1. Ge2KMg4MnNiO11 in P3: ML-r2SCAN+U energy of zero-point lattice vibrations 71.0 meV atom⁻¹
2. gallium phosphate (GaPO4) in Cmcm: ML-r2SCAN energy of zero-point lattice vibrations 95 meV atom⁻¹
3. O9ScTa3 in Pnma: ML-r2SCAN energy of zero-point lattice vibrations 70.5 meV atom⁻¹
4. S16Si3Sn3 in R-3: ML-r2SCAN energy of zero-point lattice vibrations 46.6 meV atom⁻¹
5. BMg in P63/mmc: ML-r2SCAN energy of zero-point lattice vibrations 77 meV atom⁻¹
6. Ca2MnO6Te in P21/c: ML-r2SCAN+U energy of zero-point lattice vibrations 63.1 meV atom⁻¹
7. AgNa3Se2 in Ibam: ML-r2SCAN energy of zero-point lattice vibrations 24.0 meV atom⁻¹
8. AsCd4CsP2 in R-3m: ML-r2SCAN energy of zero-point lattice vibrations 23.0 meV atom⁻¹